Estimated by a model fitted to DFT

| compound | space group | system | method | remark | result |
|---|---|---|---|---|---|
| baddeleyite (zirconia) | - | iodine-on-oxygen substitution neighboring a carbon-on-oxygen substitution (I_O–C_O) | ML-predicted HSE06 hybrid DFT | - | binding energy (energy released on pairing) for C_O^•••••• + I_O^• → (C_O–I_O)^••••••• -0.15 eV |
| polar orthorhombic hafnium oxide | Pca21 | tantalum-on-hafnium substitution neighboring a lutetium-on-hafnium substitution (Ta_Hf–Lu_Hf) | ML-HSE06 hybrid DFT | shallow levels aren't counted | charge-state transition level (-2/-3) referenced to the VBM 5.38 eV |
| 4H-silicon carbide | - | interstitial fluorine atom neighboring a carbon vacancy (F_i–V_C) | surrogate HSE06 hybrid DFT | shallow levels aren't counted | charge-state transition level (+2/+1) referenced to the VBM 0.5 eV |
| germanium dioxide (GeO2) | P3121 | interstitial tellurium (Te_i) diffusion, α-quartz, q = +6 | estimated r2SCAN meta-GGA | - | migration barrier 2.19 eV |
| wurtzite GaN | P63mc | La on Ga's site next to interstitial N | ML-HSE06 hybrid DFT | shallow levels aren't counted | charge-state transition level (+2/+1) referenced to the VBM 0.56 eV |
| InGaZnO4 | P2/m | N on O's site next to Sc on Ga's site, an ordered alloy | ML-HSE06 hybrid DFT | - | binding energy (energy released on pairing) for neutral pair from neutral constituents -0.21 eV |
| bixbyite indium oxide | - | chlorine-on-oxygen substitution neighboring a silver-on-indium substitution (Cl_O–Ag_In) | estimated HSE06 hybrid DFT | shallow levels aren't counted | charge-state transition level (0/-1) referenced to the VBM 1.04 eV |
| hexagonal lanthanum oxide | - | interstitial fluorine atom neighboring a nitrogen-on-oxygen substitution (F_i–N_O) | ML-HSE06 hybrid DFT | - | binding energy (energy released on pairing) for N_O^••••• + F_i′ → (N_O–F_i)^•••• 1.91 eV |
| β-Ga2O3 | C2/m | Na on Ga's site next to Zn on Ga's site | estimated HSE06 hybrid DFT | - | binding energy (energy released on pairing) for Na_Ga^× + Zn_Ga′ → (Na_Ga–Zn_Ga)′ 0.46 eV |
| silicon (Si) | Fd-3m | diffusion of silicon-site zirconium via silicon vacancies, diamond-cubic, q = -2 | estimated r2SCAN meta-GGA | - | migration barrier 2.21 eV |
| HZO (HfZrO4) | Pc | interstitial potassium atom neighboring a lanthanum-on-zirconium substitution (K_i–La_Zr), ordered alloy phase | estimated HSE06 hybrid DFT | shallow levels aren't counted | charge-state transition level (+1/0) referenced to the VBM 0.61 eV |
| zinc blende cadmium telluride | F-43m | titanium-on-cadmium substitution neighboring a germanium-on-cadmium substitution (Ti_Cd–Ge_Cd) | estimated HSE06 hybrid DFT | shallow levels aren't counted | charge-state transition level (+4/+3) under the CBM 1.26 eV |
| alumina (Al2O3) | C2/m | interstitial iron (Fe_i) diffusion, θ-phase, q = 0 | ML-r2SCAN meta-GGA | - | migration barrier 0.19 eV |
| h-boron nitride | P63/mmc | germanium-on-boron substitution neighboring a beryllium-on-boron substitution (Ge_B–Be_B) | ML-HSE06 hybrid DFT | - | binding energy (energy released on pairing) for Be_B^× + Ge_B^• → (Be_B–Ge_B)^• 0.5 eV |
| 2H-aluminum nitride | - | tungsten-on-aluminum substitution neighboring a manganese-on-aluminum substitution (W_Al–Mn_Al) | estimated HSE06 hybrid DFT | shallow levels aren't counted | charge-state transition level (0/-1) referenced to the VBM 4.28 eV |
| α-quartz SiO2 | P3221 | Ga on Si's site next to Li on Si's site | surrogate HSE06 hybrid DFT | shallow levels aren't counted | charge-state transition level (0/-1) under the CBM 5.46 eV |
| tetragonal strontium titanate | I4/mcm | iron-on-titanium substitution neighboring an aluminum-on-titanium substitution (Fe_Ti–Al_Ti) | ML-HSE06 hybrid DFT | shallow levels aren't counted | charge-state transition level (0/-2) referenced to the VBM 0.94 eV |
| cubic yttrium oxide | - | zirconium-on-yttrium substitution neighboring a copper-on-yttrium substitution (Zr_Y–Cu_Y) | estimated HSE06 hybrid DFT | shallow levels aren't counted | charge-state transition level (0/-1) under the CBM 3.33 eV |
| B4 zinc oxide | - | interstitial copper atom neighboring an oxygen vacancy (Cu_i–V_O) | surrogate HSE06 hybrid DFT | shallow levels aren't counted | charge-state transition level (+4/+3) referenced to the VBM 0.06 eV |
| cubic scandium oxide | - | yttrium-on-scandium substitution neighboring a hafnium-on-scandium substitution (Y_Sc–Hf_Sc) | ML-HSE06 hybrid DFT | shallow levels aren't counted | charge-state transition level (+1/-1) referenced to the VBM 5.18 eV |
| calcium fluoride (CaF2) | Fm-3m | selenium-on-fluorine substitution neighboring an oxygen-on-fluorine substitution (Se_F–O_F) | ML-HSE06 hybrid DFT | shallow levels aren't counted | charge-state transition level (-1/-2) referenced to the VBM 5.36 eV |
| magnesium oxide (MgO) | Fm-3m | interstitial cobalt atom neighboring an aluminum-on-magnesium substitution (Co_i–Al_Mg) | ML-HSE06 hybrid DFT | - | binding energy (energy released on pairing) for neutral pair from neutral constituents 1.31 eV |
| Si2N2O | Cmc21 | W on Si's site next to a vacancy of N | ML-HSE06 hybrid DFT | - | binding energy (energy released on pairing) for W_Si^•• + V_N^• → (W_Si–V_N)^••• -0.64 eV |
| lanthanum aluminate (LaAlO3) | R-3c | interstitial cobalt (Co_i) diffusion, rhombohedral, q = 0 | estimated r2SCAN meta-GGA | - | migration barrier 1.33 eV |
| carbon (C) | Fd-3m | interstitial rhenium (Re_i) diffusion, diamond-cubic, q = 0 | ML-HSE06 hybrid DFT | - | migration barrier 3.54 eV |